SmReBeB3 (space group Pbam) was studied in ML-r²SCAN, where its ΔHf equals -0.48 eV atom⁻¹.
Within ML-r²SCAN, La8Ac3TlPo12 (space group P-3m1) is found to have a ΔHf of -1.49 eV atom⁻¹.
Within ML-r²SCAN, Ag3Ru (space group Pnma) is found to have a ΔHf of 0.21 eV atom⁻¹.
Co4RhIr3 (space group C2/m) was studied in ML-r²SCAN, where its ΔHf equals 0.04 eV atom⁻¹.